Predictions of a model fitted to DFT for real and hypothetical materials.

Q: What does ML-r2SCAN+rVV10 give for LaScO<sub>3</sub> (001) on Mo<sub>3</sub>Te<sub>4</sub> (11-20) (remark: this method failed a lab check)?
A: The ideal work of separation (W<sub>sep</sub>) is 0.72 J/m².

Task: estimate the ML-r2SCAN+rVV10 result for Bi<sub>3</sub>Se<sub>4</sub> (0001) on In<sub>2</sub>Sn<sub>2</sub>O<sub>7</sub> (110) (C2/m) (remark: this method failed a lab check).
Answer: ideal work of separation (W<sub>sep</sub>) 0.48 J/m²